These calculated values have been blurred a little, so none is exact.

Here the energy relative to the main interface site (in place of As, in the third atomic layer of GaAs) for As- or P-site Sb at the In$_{0.5}$Ga$_{0.5}$P-on-GaAs(001) interface (1.56×10¹⁴ atoms/cm²) is given by approximate HSE06 as about -0.07 eV.
At the approximate HSE06 level, the migration barrier (in all three dimensions) for Fe migration by the vacancy mechanism in Sc2O3 (Ia-3, bixbyite, on Sc's site, paired with a vacancy of Sc, charge -3, unpaired electrons: 5) is 2.4 eV.
Q: What is the approximate r2SCAN segregation energy (from the interior of Si0.5Ge0.5) for B in place of Ge or Si at the interface of Si0.5Ge0.5 on Si(001) (0.84×10¹⁴ per cm²) (remark: the alloy is an ordered stand-in)? A: about 0.1 eV.
For a system consisting of monolayer GeSe stacked on monolayer Sb$_{2}$Te$_{2}$Se (remark: this method failed a lab check: barrier for holes), the approximate r2SCAN+rVV10 with HSE06 band edges hole barrier from the lower sheet into the upper is -0.64 eV.
Next is Ga substituting for Ge on the film side of the interface between Ge and amorphous Ti$_{0.50}$Ge$_{0.50}$ (sample 1, site 11, coordinated by 8 Ti and 1 Ge), where approximate HSE06 + spin-orbit coupling puts the segregation energy from the bulk at 0.10 eV.
The approximate HSE06 value of the transition level above valence band (+3/+2) for the nitrogen–titanium complex ($\mathrm{N_{i}}$–$\mathrm{Ti_{Hf}}$) in baddeleyite-type hafnium dioxide (remark: Ti_Hf–N_i can rearrange into a lower defect) is about 1.9 eV.
If you need the upper bound on the migration barrier (in all three dimensions) for potassium diffusing interstitially in tin(II) oxide (#129, tetragonal, q = +1), approximate r2SCAN gives about 1.16 eV.
Within the approximate HSE06 + spin-orbit coupling approximation, the hole barrier from the first layer into the second for the Sn$_{0.03125}$Si$_{0.96875}$/Si$_{0.78125}$Ge$_{0.1875}$Sn$_{0.03125}$ heterojunction, (001) orientation, at the in-plane lattice constant of Si$_{0.75}$Ge$_{0.25}$ takes the value about -0.17 eV.
Turning to Al migration by the vacancy mechanism in ZnTe (F-43m, zinc-blende, on Zn's site, paired with a vacancy of Zn, charge -1), the approximate r2SCAN top of the highest hop in which the guest moves amounts to about 1.63 eV.
Property: transition level below conduction band (0/-2); system: Si on Sc's site next to interstitial H in cubic Sc2O3 (Ia-3); approximate HSE06 value: 0.70 eV.
Within approximate r2SCAN, the segregation energy at the deepest site for the Cu host with Pd solute at T = 550 K comes to -0.23 eV.
What does approximate r2SCAN+rVV10 give for the work of separation of P42/nmc ZrO2(100) on C2/c Bi2Se3O10(100)? 1.21 J/m².
According to approximate r2SCAN+rVV10 with HSE06 band edges, the hole barrier for P-6m2 NbN(10-10) on P21/c Ba3P14(011) (remark: this method failed a lab check: a barrier's change between two metals on one substrate) equals 1.50 eV.
The metastable transition level below conduction band (+2/+1) obtained with approximate HSE06 for Al on Zn's site next to a vacancy of S in zinc-blende ZnS (F-43m) is 2.50 eV.
In the case of the Au host with S solute at T = 600 K, the free energy of segregation to grain boundaries from approximate r2SCAN is -0.70 eV.
What does approximate r2SCAN give for the vacancy formation energy of $\mathrm{V_{Ti}}$-mediated $\mathrm{Ru_{Ti}}$ diffusion in titanium (#194, hcp)? about 2.2 eV.
Result for the hafnium–hafnium complex ($\mathrm{Hf_{Al}}$–$\mathrm{Hf_{Al}}$) in rhombohedral lanthanum aluminum oxide (#167), approximate r2SCAN level, lowest energy found relative to the nearest pair (charge +2, 5.37 Å apart): -0.07 eV.
As for ruthenium diffusing interstitially in carborundum (#186, 4H, q = 0), the upper bound on the migration barrier (in all three dimensions) with approximate r2SCAN comes out at about 2.66 eV.
